A fitted model's guesses for real and hypothetical materials

When TaS<sub>2</sub>(0001) (P6<sub>3</sub>/mmc)/KO(111) (Cmce) is calculated with ML-r2SCAN+rVV10 (remark: this method failed a lab check), the work of separation is 0.64 J/m².

We ran ML-PBEsol+U on CaLa<sub>2</sub>WO<sub>6</sub> (calcium lanthanum tungsten oxide) [P2<sub>1</sub>/c] (remark: without LO-TO splitting) and found that its highest zone-center phonon frequency is 671 cm-1.

We ran ML-r²SCAN on Cu<sub>2</sub>Ti<sub>5</sub>O<sub>11</sub> (copper titanium oxide) [P-1] and found that its hole mass is 8.4 m_e.

When SrMoO<sub>4</sub>(001) (I4<sub>1</sub>/a)/KMnF<sub>3</sub>(100) (Pm-3m) is calculated with ML-r2SCAN+rVV10 (remark: this method failed a lab check), the work of separation is 0.88 J/m².

We ran ML-r²SCAN on CaNaVO<sub>4</sub> (calcium sodium vanadium oxide) [P2<sub>1</sub>/m] and found that its hole mass is 4.5 m_e.

We ran ML-r2SCAN+rVV10 on Sc<sub>3</sub>InSe<sub>6</sub> (scandium indium selenide) [Pna2<sub>1</sub>] and found that its shear modulus is 28.8 GPa.

When MoP(10-10) (P-6m2) on top of SiC<sub>2</sub>N<sub>4</sub>(110) (Pn-3m), coincidence cell 3 is calculated with ML-r2SCAN+rVV10 with HSE06 band edges (remark: this method failed a lab check), the electron barrier is 3.04 eV.

We ran ML-r2SCAN with HSE06's shift on amorphous W20B49Se31 (remark: a learned potential made the glass; this method failed a lab check) and found that its estimated Tauc gap is 2.18 eV.

When the (10-10) surface of SrIr2O6 [P321] is calculated with ML-RPBE, the adsorption energy of N by RPBE is 1.08 eV.

When P vacancy in Be13Si4SnP10 [P21] is calculated with ML-r2SCAN with HSE06 band edges (remark: further charges may be stable), the transition level above valence band (+1/0) is 0.64 eV.

We ran ML-r²SCAN on Ba<sub>2</sub>DyNbO<sub>6</sub> (barium dysprosium niobium oxide) [P2<sub>1</sub>/c] and found that its shear modulus is 74 GPa.

When the Cu(111)/orthorhombic perovskite-type CaSnO<sub>3</sub>(001) interface is calculated with ML-r2SCAN+rVV10 (remark: this method failed a lab check), the work of separation is 1.46 J/m².

When Ag(111) (Fm-3m) on top of LiCl(100) (Fm-3m), coincidence cell 2 is calculated with ML-r2SCAN+rVV10 with HSE06 band edges (remark: this method failed a lab check), the electron barrier is 3.79 eV.

When IrSiS [P2<sub>1</sub>/c] is calculated with ML-r²SCAN, the hole mass is 0.48 m_e.

When Ga<sub>7</sub>Al<sub>5</sub>As<sub>12</sub>Te<sub>76</sub> glass (at.%) is calculated with ML-r2SCAN+D3 (remark: a learned potential made the glass), the estimated gap without tail states is 0.95 eV.

We ran ML-r2SCAN+U on BaCoP<sub>2</sub>O<sub>7</sub> [P2<sub>1</sub>/c] and found that its hole mass is 24.5 m_e.

We ran ML-r2SCAN with HSE06's shift on amorphous Sb66B22Ca12 oxynitride with 35% N (remark: a learned potential made the glass; this method failed a lab check) and found that its estimated Tauc gap is 2.92 eV.

We ran ML-r2SCAN+rVV10 with HSE06 band edges on an InGaZnO<sub>4</sub>(11-20) (R3m)/Al<sub>2</sub>O<sub>3</sub>(0001) (R-3c) junction and found that its valence offset (film less substrate) is 0.39 eV.

When ZrNbMoS<sub>5</sub> (zirconium niobium molybdenum sulfide) [C2/c] is calculated with ML-r2SCAN+rVV10, the bulk modulus is 82 GPa.

When the Si/a-Sc<sub>0.9</sub>B<sub>0.1</sub>O<sub>1.5</sub> interface is calculated with ML-r2SCAN with hybrid band edges (remark: a learned potential made the glass; this method failed a lab check), the electron barrier is 1.66 eV.

We ran an ML model of a dielectric-dependent hybrid+SOC on the interface of YAl<sub>0.5</sub>Sc<sub>0.5</sub>O<sub>3</sub> with KNb<sub>0.5</sub>Sb<sub>0.5</sub>O<sub>3</sub> on a (001) Sr<sub>0.5</sub>Ca<sub>0.5</sub>Zr<sub>0.75</sub>Ti<sub>0.25</sub>O<sub>3</sub> substrate (remark: this method failed a lab check) and found that its hole barrier from the first layer into the second is 0.17 eV.

We ran an ML model of a learned potential on Ga<sub>31</sub>Ge<sub>18</sub>Te<sub>17</sub>Se<sub>34</sub> glass (at.%) and found that its density is 4.82 g/cm³.

When (SnO<sub>2</sub>)<sub>0.693</sub>(P<sub>2</sub>O<sub>5</sub>)<sub>0.17</sub>(In<sub>2</sub>O<sub>3</sub>)<sub>0.137</sub> glass is calculated with ML-r2SCAN+rVV10 (remark: a learned potential made the glass), the formation energy is -1.95 eV/atom.

We ran ML-r2SCAN+rVV10 with HSE06 band edges on C on O's site in TeO2 [Pbca] (in the growth that favours it most) (remark: further charges may be stable) and found that its formation energy with Fermi level in mid gap is 4.97 eV.